These calculated values have been blurred a little, so none is exact.

Next is Cr in the Pt matrix (T = 900 K), where approximate DFT (r2SCAN) puts the free energy of grain boundary segregation at about -0.2 eV.
Going by approximate DFT (r2SCAN), the lowest energy found at a separation of 5.45 Å relative to the nearest-neighbor pair (charge state +1) for the Bi–C complex (Bi_Si–C_Si) in diamond cubic Si should be about 0.04 eV.
Approximate r2SCAN+rVV10 with HSE06 band edges predicts the ΔEv (MoS2 relative to NaCl) for rhombohedral MoS2(0001)/cubic NaCl(100) to be 2.03 eV.
Approximate DFT (r2SCAN) | Na hopping between interstitial positions in zincblende InP (F-43m, 1+ charge state) | three-dimensional migration energy | about 0.8 eV
The approximate DFT (r2SCAN) diffusional activation energy for migration of the Sn_W–V_W pair in bcc W (Im-3m) is about 5.17 eV.
Going by approximate DFT (r2SCAN), the solute segregation energy at the strongest trapping site for Zn in the Pt matrix (T = 650 K) should be about 0.0 eV.
We report the approximate hybrid DFT (HSE06) (3-/2-) triple acceptor level above the valence band for the C–Sr complex (C_O–Sr_Hf) in o-HfO2 (Pca21) as 3.84 eV.
System: the Si1−xGex (x = 0.5)/Si1−xGex (x = 0.8125) interface, coherently strained to (001)-oriented Si0.5Ge0.5; functional: approximate HSE06 + SOC; ΔEv (Si0.5Ge0.5 relative to Si0.1875Ge0.8125): about 0.04 eV.
For the (3-/-) transition level above the valence band of the Mg–P complex (Mg_Si–P_Si) in beta-Si3N4, approximate PBE0 yields about 5.5 eV.
